Learned estimates of DFT results for known or invented materials

With ML-r2SCAN, we obtain for tetragonal Ca₂Cu₃AlSn₄ (P4̄m2, no. 115) a lowest-energy plasmon of 13.2 eV.
With ML-r²SCAN+rVV10, we obtain for Sr5Sn2Bi5 (C2/m) a lowest-energy plasmon of 11.5 eV.
Calculations on tetragonal Pr₉Ti₅O₅ (P4/n, no. 85) with ML-r²SCAN+rVV10 yield a lowest-energy plasmon of 10.8 eV.
With ML-r2SCAN, we obtain for Ti2Pt2Pd (P4/mbm) a lowest-energy plasmon of 11.1 eV.
With ML-r2SCAN, we obtain for MnCu7Al4 (P-1) a lowest-energy plasmon of 16.0 eV.
Calculations on rhombohedral SrMg₂Ag₂Sn₂ (R3̄m, no. 166) with ML-r2SCAN yield a lowest-energy plasmon of 11.1 eV.
Calculations on Sc4VGa2 (R-3m) with ML-r2SCAN yield a lowest-energy plasmon of 14.1 eV.
Calculations on rhombohedral Mn₁₀Co₂Cu₃W₅N₂₀ (R3̄, no. 148) with ML-r2SCAN yield a lowest-energy plasmon of 15.9 eV.
With ML-r2SCAN, we obtain for tetragonal Mg₅PdAu₄ (P4/mmm, no. 123) a lowest-energy plasmon of 10.0 eV.
Calculations on HoZrGe (P4/nmm) with ML-r2SCAN yield a lowest-energy plasmon of 15.7 eV.
Calculations on tetragonal ZrZn₂Au (I4/mmm, no. 139) with ML-r2SCAN yield a lowest-energy plasmon of 13.6 eV.
With ML-r2SCAN, we obtain for Sc5Pd9Si7 (P-6) a lowest-energy plasmon of 16.7 eV.